B2 Pt13 Th3 (space group P6/mmm, No. 191), (10-10) facet; ML-RPBE; adsorption energy of O by RPBE -1.3 eV
Ag13 Mg14 (space group Pm-3m, No. 221), (110) facet; an ML model of the study of adsorption in HSE06+D4 (starting from r2SCAN's structures); adsorption energy of CO by HSE06+D4 -0.6 eV
Bi4 I3 O2 Sn1 Ta4 (space group Pmma, No. 51), (001) facet; an ML model of the study of adsorption in HSE06 (starting from r2SCAN+rVV10's structures); adsorption energy of S by HSE06 0.5 eV
Hf1 La1 O5 Sb1 (space group P4/mmm, No. 123), (113) facet; ML-BEEF-vdW, on RPBE's structures; adsorption energy of C by BEEF-vdW 4.4 eV
B2 Ca2 Rh5 V1 (space group P4/mbm, No. 127), (100) facet; ML-RPBE; adsorption energy of O by RPBE -1.8 eV
Na2Sr13In4GaO13 (space group P4/mmm), (113) surface; an ML model of the study of adsorption in HSE06 (starting from r2SCAN's structures); adsorption energy of CO by HSE06 -0.9 eV
Mo1 Ru2 Ta2 W4 Y6 (space group I4mm, No. 107), (110) facet; an ML model of the study of adsorption in HSE06 (starting from r2SCAN's structures); adsorption energy of OH by HSE06 -2.4 eV
Ga1 Ge2 Pb1 Y2 (space group R-3m, No. 166), (0001) facet; ML-RPBE; adsorption energy of O by RPBE 0.5 eV
Al2 As1 Cs1 P4 Si3 (space group P2<sub>1</sub>/m, No. 11), (10-3) facet; ML-r2SCAN meta-GGA; adsorption energy of H by r2SCAN -0.3 eV
BeRu2Pt2O2 (space group P4/mmm), (201) surface; ML-RPBE; adsorption energy of OH by RPBE -0.1 eV
Al1 Ge2 La1 O7 (space group P-1, No. 2), (-111) facet; an ML model of the study of adsorption in HSE06+D4 (starting from r2SCAN's structures); adsorption energy of OH by HSE06+D4 1.3 eV
Al3 C5 Hf3 (space group P6<sub>3</sub>/mmc, No. 194), (0001) facet; ML-r2SCAN meta-GGA; adsorption energy of S by r2SCAN -2.5 eV
TaGa3 (space group Pm-3m), (111) surface; ML-r2SCAN meta-GGA; adsorption energy of H by r2SCAN -0.2 eV
Au2 Fe2 Pd9 Sc2 Se6 (space group P31m, No. 157), (0001) facet; ML-r2SCAN meta-GGA; adsorption energy of H by r2SCAN -0.1 eV
C49 zirconium disilicide, (101) facet; ML-r2SCAN meta-GGA; adsorption energy of F by r2SCAN -1.8 eV
Ba2 Bi1 Cu1 O6 (space group I4/mmm, No. 139), (110) facet; an ML model of the study of adsorption in HSE06 (starting from r2SCAN's structures); adsorption energy of H by HSE06 -2.5 eV
Co3 Ni3 Ti2 (space group Pmmm, No. 47), (120) facet; ML-r2SCAN meta-GGA; adsorption energy of O by r2SCAN -1.7 eV
N2 Si1 Ti4 (space group Cmcm, No. 63), (100) facet; an ML model of the study of adsorption in HSE06 (starting from r2SCAN+rVV10's structures); adsorption energy of H by HSE06 -1.3 eV
Ga9Ge2SbAs6 (space group Imm2), (010) surface; ML-r2SCAN meta-GGA; adsorption energy of H by r2SCAN -0.1 eV
Re2CoOs (space group Cmcm), (011) surface; ML-r2SCAN meta-GGA; adsorption energy of F by r2SCAN -1.2 eV
SrYAl3O7 (space group Cmm2), (010) surface; an ML model of the study of adsorption in HSE06 (starting from r2SCAN's structures); adsorption energy of F by HSE06 0.1 eV
Al5 Co1 La1 (space group P4/mmm, No. 123), (001) facet; ML-RPBE; adsorption energy of C by RPBE 1.9 eV
FeP (iron monophosphide) (space group Cmcm, No. 63), (010) facet; ML-r2SCAN meta-GGA; adsorption energy of O by r2SCAN 0.0 eV
Mo1 Na1 O8 V1 Zn2 (space group P2<sub>1</sub>/c, No. 14), (20-1) facet; ML-RPBE; adsorption energy of Cl by RPBE 0.8 eV